{"compound": "TbTeI", "space_group": "R-3m", "system": "at a temperature of 300 K", "method": "ML-r2SCAN+rVV10", "monoisotopic lattice thermal conductivity [W/(m·K)]": 2.4}
{"compound": "Li2Tb6ZrGe3S15O3", "space_group": "P21/c", "system": "at 300 K", "method": "ML-r2SCAN meta-GGA", "monoisotopic lattice thermal conductivity [W/(m·K)]": 1.1}
{"compound": "CuPb30AlO32", "space_group": "P4/mmm", "system": "at a temperature of 300 K", "method": "ML-r2SCAN meta-GGA", "monoisotopic lattice thermal conductivity [W/(m·K)]": 2.1}
{"compound": "MgLi2P4", "space_group": "C2/m", "system": "at a temperature of 300 K", "method": "ML-r2SCAN+rVV10", "monoisotopic lattice thermal conductivity [W/(m·K)]": 4}
{"compound": "Ga10Cu6Ag4Te5O15", "space_group": "Cc", "method": "ML-r2SCAN meta-GGA", "mean κ_lat at 300 K with no phonon–isotope scattering (r2SCAN phonon BTE) [W/(m·K)]": 0.9}
{"compound": "K3NaP2O6F2", "space_group": "P-3m1", "system": "at 300 K", "method": "ML-r2SCAN meta-GGA", "monoisotopic lattice thermal conductivity [W/(m·K)]": 0.9}
{"compound": "CaZn2(AsO4)2", "space_group": "R-3", "system": "at 300 K", "method": "ML-r2SCAN meta-GGA", "monoisotopic lattice thermal conductivity [W/(m·K)]": 1.7}
{"compound": "Ba4Sc4Co3IrO24", "space_group": "Amm2", "system": "at a temperature of 300 K", "method": "ML-r2SCAN meta-GGA", "monoisotopic lattice thermal conductivity [W/(m·K)]": 3.2}
{"compound": "Hg2OSeF2", "space_group": "P6_3/m", "system": "at a temperature of 300 K", "method": "ML-r2SCAN meta-GGA", "monoisotopic lattice thermal conductivity [W/(m·K)]": 0.7}
{"compound": "MgZnCdHgS4", "space_group": "C2", "system": "at a temperature of 300 K", "method": "ML-r2SCAN+rVV10", "monoisotopic lattice thermal conductivity [W/(m·K)]": 2.2}
{"compound": "BiAlSe3", "space_group": "P2_12_12_1", "method": "ML-r2SCAN meta-GGA", "mean κ_lat at 300 K with no phonon–isotope scattering (r2SCAN phonon BTE) [W/(m·K)]": 0.9}
{"compound": "Mn2P4Se7S7", "space_group": "Imm2", "system": "at a temperature of 300 K", "method": "ML-r2SCAN+rVV10", "monoisotopic lattice thermal conductivity [W/(m·K)]": 1.3}
{"compound": "GaVSe3", "space_group": "Cmcm", "system": "at a temperature of 300 K", "method": "ML-r2SCAN+U", "monoisotopic lattice thermal conductivity [W/(m·K)]": 7}
{"compound": "ZnCd2Se3", "space_group": "Imm2", "system": "at a temperature of 300 K", "method": "ML-r2SCAN+rVV10", "monoisotopic lattice thermal conductivity [W/(m·K)]": 5}
{"compound": "MgHg3S4", "space_group": "I-42m", "system": "temperature: 300", "method": "ML-r2SCAN+rVV10", "mean κ_lat at 300 K with no phonon–isotope scattering (r2SCAN phonon BTE) [W/(m·K)]": 0.5}
{"compound": "Ba4ZnTeP4", "space_group": "Pc", "system": "at a temperature of 300 K", "method": "ML-r2SCAN meta-GGA", "monoisotopic lattice thermal conductivity [W/(m·K)]": 1.3}
{"compound": "Mg2SiGeSbAs3", "space_group": "C2", "method": "ML-r2SCAN meta-GGA", "mean κ_lat at 300 K with no phonon–isotope scattering (r2SCAN phonon BTE) [W/(m·K)]": 11}
{"compound": "Pd3TiO8", "space_group": "Pmn2_1", "method": "ML-r2SCAN meta-GGA", "mean κ_lat at 300 K with no phonon–isotope scattering (r2SCAN phonon BTE) [W/(m·K)]": 20}
{"compound": "Ti2Ni9Se3O22", "space_group": "Cmcm", "system": "at a temperature of 300 K", "method": "ML-r2SCAN+U", "monoisotopic lattice thermal conductivity [W/(m·K)]": 11}
{"compound": "Ba3AlP3", "space_group": "Pnma", "method": "ML-r2SCAN meta-GGA", "mean κ_lat at 300 K with no phonon–isotope scattering (r2SCAN phonon BTE) [W/(m·K)]": 1.5}
{"compound": "V4Si6Ge3Te2As3S6", "space_group": "P-1", "system": "temperature: 300", "method": "ML-r2SCAN+rVV10", "mean κ_lat at 300 K with no phonon–isotope scattering (r2SCAN phonon BTE) [W/(m·K)]": 19}
{"compound": "Cu4O(AsO4)2", "space_group": "Pnma", "system": "at a temperature of 300 K", "method": "ML-r2SCAN meta-GGA", "monoisotopic lattice thermal conductivity [W/(m·K)]": 1.9}
{"compound": "AgInGeTe4", "space_group": "Cm", "method": "ML-r2SCAN meta-GGA", "mean κ_lat at 300 K with no phonon–isotope scattering (r2SCAN phonon BTE) [W/(m·K)]": 1.4}
{"compound": "AgY2AsS2", "space_group": "I-4m2", "system": "at a temperature of 300 K", "method": "ML-r2SCAN+rVV10", "monoisotopic lattice thermal conductivity [W/(m·K)]": 2.0}